None of the values below was calculated or measured; each is a machine-learned estimate of what the named method would yield. Some random noise has been added.

With ML-estimated HSE06, the binding energy (cost of moving the two defects far apart, all species neutral) for a complex of Br on the O sublattice and substitutional H on the O site at nearest-neighbour separation in rutile GeO2 is about 2.2 eV.
For Ga on a host lattice site at the interface of Si(001) with an overlayer of TiIr3 (remark: an idealized interface), the ML-estimated r2SCAN bulk-to-interface segregation energy is -1.0 eV.
For interstitial Cu where TaC meets Ge(110) (remark: an idealized interface), the interfacial segregation energy at the ML-estimated r2SCAN level of theory is -1.7 eV.
Note on an interface between ErS and Si(111) containing an extra Ta atom between lattice sites (remark: an idealized interface): segregation energy (negative when the best interface site is more stable than a site inside the semiconductor) with ML-estimated r2SCAN is about -2.6 eV.
The ML-estimated HSE06 data give the pair binding strength (energy by which the neutral pair lies below its separate neutral constituents) for a vacancy on the W sublattice adjacent to the H adatom in monolayer WS2 as about 2.51 eV.
The ML-estimated HSE06 binding energy (drop in energy from two distant neutral defects to one neutral pair) for SiGe, ordered as zinc blende (the real alloy is random) with substitutional Ru on the Si site sitting right next to one Fe atom in place of a host Si atom is 0.28 eV.
ML-estimated r2SCAN | the Cu interstitial in the interfacial region of ZrIr2 (relaxed from COD 1522490)/Si(001) (remark: an idealized interface) | segregation energy per atom (most stable interface position minus a position inside the semiconductor) | about -1.3 eV
If you need the interstitial-to-cluster binding energy for a single Au interstitial attached to the vacancy-centred Sn3V cluster in silicon (remark: all defects neutral), ML-estimated HSE06 gives 3.73 eV.
For a system consisting of a pair of adjacent defects in cubic BN comprising one C atom in an interstitial position and one P atom in place of a host B atom, the ML-estimated HSE06 pair binding energy (neutral charge states, negative if unbound) is 2.54 eV.
Next is the Ag(111)/rhombohedral perovskite-type LaAlO3(10-14) junction incorporating Ti at an areal density of 13.6 nm^-2 (remark: not checked against measurements), where ML-estimated r2SCAN puts the relaxed film-substrate work of separation at 2.3 J/m2.
With ML-estimated r2SCAN+rVV10, the relaxed work of separation (cost per unit area of detaching the film, with the impurity on the more favourable face) for the Fe(110)/Pt-ended PtCoO2(0001) (delafossite structure) junction incorporating B at 0.17 monolayer coverage (remark: this method has passed no lab check, and failed one on pairs that react) is 5.7 J/m².
The relaxed adhesion energy (work per area to split the interface, minimized over which surface keeps the impurity) that ML-estimated r2SCAN assigns to Os(0001) in contact with caesium chloride-type RuSi(110) across an interface containing H at a coverage of 1/2 ML (remark: not checked against measurements) is 2.7 J/m².
For the interfacial segregation energy (energy at the preferred interface site, taking the semiconductor interior as zero) of the Al_i defect at the interface between amorphous Ho2Si2O7 and Si(001) (remark: an idealized interface; a learned potential made the glass), ML-estimated r2SCAN yields -5.66 eV.
At the ML-estimated r2SCAN level, the relaxed film-substrate work of separation for the La(111)/TaC(110) (rock salt structure) junction incorporating 7.1 B atoms per square nanometre (remark: not checked against measurements) is 3.0 J/m².
